Neural-network predictions for materials that may not exist (not calculations)

BaP2TeO8 in C2/m, #12, neutral V_O, O-rich
functional: ML-r2SCAN
E_form: 3.1 eV

Sc9Te2 (0 1 0) in Cmc2_1, #36
functional: ML-RPBE
E_ads(C) from RPBE: 0.2 eV